Learned estimates of DFT results for materials that may not exist (not simulated directly)

BaMg4Au2O8 (I4/mmm), Y on Ba's site, in the growth that favours it most by ML-r2SCAN with HSE06 band edges (remark: further charges may be stable) -> energy of defect formation with the Fermi level at the gap centre 1.98 eV
In3Sr3Ge2SbO14 (No. 150), nickel substituting for indium (Ni_In), defect formation energy minimized over growth conditions by ML-r2SCAN with HSE06 band edges (remark: further charges may be stable) -> energy of defect formation with the Fermi level at the gap centre 0.71 eV
ScSiO3 (No. 12), fluorine substituting for oxygen (F_O), defect formation energy minimized over growth conditions by ML-r2SCAN with HSE06 band edges (remark: further charges may be stable) -> energy of defect formation with the Fermi level at the gap centre 0.72 eV
TiS2 (Ibam), P on Ti's site, in the growth that favours it most by ML-r2SCAN+rVV10 with HSE06 band edges (remark: further charges may be stable) -> energy of defect formation with the Fermi level at the gap centre 0.74 eV
magnesium mercury cadmium sulfide (Mg8Hg3CdS12) (No. 1), sulfur-on-cadmium antisite (S_Cd), defect formation energy minimized over growth conditions by ML-r2SCAN with HSE06 band edges (remark: further charges may be stable) -> energy of defect formation with the Fermi level at the gap centre 1.97 eV
gallium aluminum nitride (GaAl3N4) (No. 6), nickel substituting for gallium (Ni_Ga) by an ML model of the study of a defect (r2SCAN, against HSE06's band edges) (remark: further charges may be stable) -> defect formation enthalpy at mid-gap E_F under the growth conditions most favourable to the defect 3.38 eV
Sn3AsI6 (R3m), I vacancy, in the growth that favours it most by ML-r2SCAN+rVV10 with HSE06 band edges (remark: further charges may be stable) -> energy of defect formation with the Fermi level at the gap centre 0.94 eV
calcium indium oxide (Ca2In2O5) (No. 9), bromine substituting for oxygen (Br_O), defect formation energy minimized over growth conditions by ML-r2SCAN with HSE06 band edges (remark: further charges may be stable) -> energy of defect formation with the Fermi level at the gap centre 1.12 eV
In2AgAsS2 (No. 119), palladium substituting for indium (Pd_In), defect formation energy minimized over growth conditions by ML-r2SCAN+rVV10 with HSE06 band edges (remark: further charges may be stable) -> energy of defect formation with the Fermi level at the gap centre 2.46 eV
TaYGeO6 (No. 36), carbon substituting for oxygen (C_O), defect formation energy minimized over growth conditions by ML-r2SCAN with HSE06 band edges (remark: further charges may be stable) -> energy of defect formation with the Fermi level at the gap centre 4.06 eV
mercury tin selenide (Hg2SnSe4) (No. 19), interstitial selenium (Se_i), defect formation energy minimized over growth conditions by ML-r2SCAN with HSE06 band edges (remark: further charges may be stable) -> energy of defect formation with the Fermi level at the gap centre 1.01 eV
SrWO4 (I41/a), O vacancy, in the growth that favours it most by ML-r2SCAN with HSE06 band edges (remark: further charges may be stable) -> energy of defect formation with the Fermi level at the gap centre 1.46 eV
AlN (F-43m), Ni on Al's site by an ML model of the study of a defect (r2SCAN, against HSE06's band edges) (remark: further charges may be stable) -> defect formation enthalpy at mid-gap E_F under the growth conditions most favourable to the defect 3.06 eV
MgWO4 (I41/a), interstitial W, in the growth that favours it most by ML-r2SCAN with HSE06 band edges (remark: further charges may be stable) -> energy of defect formation with the Fermi level at the gap centre 1.93 eV
Tl5ICl4 (No. 12), hydrogen interstitial (H_i) by an ML model of the study of a defect (r2SCAN+rVV10, against HSE06's band edges) (remark: further charges may be stable) -> defect formation enthalpy at mid-gap E_F under the growth conditions most favourable to the defect 1.73 eV
strontium calcium lanthanum phosphide (Sr3Ca3La2P6) (No. 4), phosphorus-on-lanthanum antisite (P_La), defect formation energy minimized over growth conditions by ML-r2SCAN+rVV10 with HSE06 band edges (remark: further charges may be stable) -> energy of defect formation with the Fermi level at the gap centre 2.33 eV
AgZn3InS5 (P1), Zn on Ag's site, in the growth that favours it most by ML-r2SCAN with HSE06 band edges (remark: further charges may be stable) -> energy of defect formation with the Fermi level at the gap centre 0.09 eV
barium bismuth oxide (Ba2Bi2O5) (No. 11), vacant bismuth site (Va_Bi), defect formation energy minimized over growth conditions by ML-r2SCAN with HSE06 band edges (remark: further charges may be stable) -> energy of defect formation with the Fermi level at the gap centre 2.42 eV
Al<sub>2</sub>AsP (P-4m2, No. 115), substitutional Sm on the Al site, optimal growth conditions for forming the defect by ML-r2SCAN with HSE06 band edges (remark: further charges may be stable) -> energy of defect formation with the Fermi level at the gap centre 2.34 eV
copper indium telluride (CuInTe2) (No. 122), palladium substituting for tellurium (Pd_Te), defect formation energy minimized over growth conditions by ML-r2SCAN+rVV10 with HSE06 band edges (remark: further charges may be stable) -> energy of defect formation with the Fermi level at the gap centre 1.83 eV
Sb8Se3S9 (No. 2), fluorine interstitial (F_i) by an ML model of the study of a defect (r2SCAN+rVV10, against HSE06's band edges) (remark: further charges may be stable) -> defect formation enthalpy at mid-gap E_F under the growth conditions most favourable to the defect 0.52 eV
NaTaO3 (R-3), Ta on Na's site, in the growth that favours it most by ML-r2SCAN with HSE06 band edges (remark: further charges may be stable) -> energy of defect formation with the Fermi level at the gap centre -1.76 eV
K2Ga3Te2Au2Se10 (No. 11), vacant gold site (Va_Au), defect formation energy minimized over growth conditions by ML-r2SCAN+rVV10 with HSE06 band edges (remark: further charges may be stable) -> energy of defect formation with the Fermi level at the gap centre 0.58 eV
CuAlO2 (P63/mmc), Mg on Al's site, in the growth that favours it most by ML-r2SCAN with HSE06 band edges (remark: further charges may be stable) -> energy of defect formation with the Fermi level at the gap centre -0.44 eV